Machine-learning estimates, not calculations

Compound, Symmetry, System, Theory, Remark, Result
m-HfO2, -, fluorine–lanthanum defect pair (F_O–La_Hf), estimated HSE06 hybrid DFT, shallow levels aren't counted, (0/2−) level relative to the valence band maximum 5.6 eV
ZnO, P63mc, "Sr migration by the vacancy mechanism, wurtzite, on Zn's site, paired with a vacancy of Zn, charge -2", estimated r2SCAN meta-GGA, -, migration barrier 1.47 eV
InGaZnO4, P2/m, "P on O's site next to Sn on Ga's site, an ordered alloy", ML-predicted HSE06 hybrid DFT, -, "pair binding energy (P_O^{-} + Sn_Ga^{+} → (P_O-Sn_Ga)^{0}, > 0 is attractive) 0.76 eV"
bixbyite Y2O3, -, "migration of the palladium interstitial, charge state +4", ML-estimated HSE06 hybrid DFT, -, migration barrier 2.01 eV
theta-Al2O3, -, strontium–zinc defect pair (Sr_Al–Zn_Al), estimated HSE06 hybrid DFT, shallow levels aren't counted, acceptor ionization energy (0/−) 1.24 eV
bixbyite In2O3, Ia-3, cadmium–magnesium defect pair (Cd_In–Mg_In), surrogate HSE06 hybrid DFT, shallow levels aren't counted, (+/0) level relative to the valence band maximum 0.56 eV
fluorite-type CaF2, -, "V_F-mediated N_F diffusion, charge state +1", estimated HSE06 hybrid DFT, -, migration barrier 1.3 eV
hexagonal La2O3, P-3m1, gallium–magnesium defect pair (Ga_O–Mg_La), ML-estimated HSE06 hybrid DFT, -, "pair binding energy (Ga_O^{3-} + Mg_La^{-} → (Ga_O-Mg_La)^{4-}, > 0 is attractive) 0.25 eV"
diamond-cubic Si, -, "migration of the lutetium interstitial, charge state +1", ML-predicted HSE06 hybrid DFT, -, migration barrier 1.75 eV
zinc-blende BN, -, iodine–boron defect pair (I_N–B_i), ML-estimated HSE06 hybrid DFT, -, "pair binding energy (I_N^{2+} + B_i^{+} → (I_N-B_i)^{3+}, > 0 is attractive) -1.66 eV"
rutile SnO2, P4_2/mnm, boron–zinc defect pair (B_Sn–Zn_Sn), surrogate HSE06 hybrid DFT, -, "pair binding energy (B_Sn^{0} + Zn_Sn^{0} → (B_Sn-Zn_Sn)^{0}, > 0 is attractive) 1.36 eV"
GeO2, P3121, "C migration by the interstitial mechanism, α-quartz, charge +2", estimated r2SCAN meta-GGA, -, migration barrier 1.23 eV
wurtzite AlN, -, "migration of the iron interstitial, charge state +3", surrogate r2SCAN meta-GGA, -, migration barrier 2.07 eV
B1 MgO, -, lanthanum–phosphorus defect pair (La_Mg–P_O), ML-estimated HSE06 hybrid DFT, shallow levels aren't counted, (6+/4+) level's depth below the conduction band minimum 6.36 eV
4H-SiC, -, chlorine–tin defect pair (Cl_C–Sn_Si), estimated HSE06 hybrid DFT, shallow levels aren't counted, acceptor ionization energy (0/−) 2.8 eV
quartz (SiO2), P3_221, boron–potassium defect pair (B_Si–K_Si), estimated HSE06 hybrid DFT, shallow levels aren't counted, (0/−) level's depth below the conduction band minimum 5.44 eV
HfSiO4, I4_1/amd, germanium–vacancy defect pair (Ge_Si–V_Si), estimated HSE06 hybrid DFT, shallow levels aren't counted, (+/0) level relative to the valence band maximum 0.66 eV
beta-Ga2O3, C2/m, germanium–manganese defect pair (Ge_Ga–Mn_i), ML-estimated HSE06 hybrid DFT, -, "pair binding energy (neutral defects, > 0 is attractive) 0 eV"
diamond-cubic Ge, -, silicon–nitrogen defect pair (Si_Ge–N_i), estimated HSE06 hybrid DFT, shallow levels aren't counted, (0/−) level's depth below the conduction band minimum 0.26 eV
cubic GaAs, -, iron–sulfur defect pair (Fe_Ga–S_As), surrogate HSE06 hybrid DFT, -, "pair binding energy (Fermi level at the conduction band minimum, > 0 is attractive) 0.68 eV"
ZrSiO4, I4_1/amd, niobium–selenium defect pair (Nb_Si–Se_O), ML-estimated HSE06 hybrid DFT, shallow levels aren't counted, (4+/3+) level relative to the valence band maximum 0.1 eV
β-Si3N4, -, "migration of the zirconium interstitial, charge state 0", ML-predicted r2SCAN meta-GGA, -, migration barrier 0.44 eV
tungstenite (WS2), P6_3/mmc, boron–niobium defect pair (B_W–Nb_W), estimated HSE06 hybrid DFT, -, "pair binding energy (B_W^{0} + Nb_W^{-} + h⁺ → (B_W-Nb_W)^{0}, > 0 is attractive) 0.31 eV"
cubic Sc2O3, -, iodine–indium defect pair (I_O–In_Sc), ML-predicted HSE06 hybrid DFT, -, "pair binding energy (Fermi level in the middle of the gap, > 0 is attractive) 0.39 eV"
C, Fd-3m, Nb on C's site next to interstitial Mn, ML-HSE06 hybrid DFT, shallow levels aren't counted, acceptor ionization energy (0/−) 4.95 eV
zinc-blende InP, F-43m, molybdenum–vacancy defect pair (Mo_In–V_P), ML-estimated HSE06 hybrid DFT, -, "pair binding energy (Mo_In^{2+} + V_P^{+} → (Mo_In-V_P)^{3+}, > 0 is attractive) 0.06 eV"
zinc-blende ZnS, -, carbon–chlorine defect pair (C_S–Cl_S), surrogate HSE06 hybrid DFT, shallow levels aren't counted, acceptor ionization energy (0/−) 1.25 eV
zinc-blende GaP, F-43m, La on Ga's site next to Sn on Ga's site, ML-predicted HSE06 hybrid DFT, -, "pair binding energy (Fermi level at the conduction band minimum, > 0 is attractive) 0 eV"
monoclinic ZrO2, -, "migration of the arsenic interstitial, charge state +3", ML-predicted r2SCAN meta-GGA, -, migration barrier 3.04 eV
zinc-blende SiGe, F-43m, "In on Ge's site next to P on Si's site, an ordered alloy", ML-estimated HSE06 hybrid DFT, -, "pair binding energy (In_Ge^{-} + P_Si^{+} → (In_Ge-P_Si)^{0}, > 0 is attractive) 0.72 eV"
C54 TiSi2, -, migration of the fluorine interstitial, ML-predicted r2SCAN meta-GGA, -, migration barrier 0.9 eV
wurtzite GaN, -, "migration of the silicon interstitial, charge state 0", estimated r2SCAN meta-GGA, -, migration barrier 1.2 eV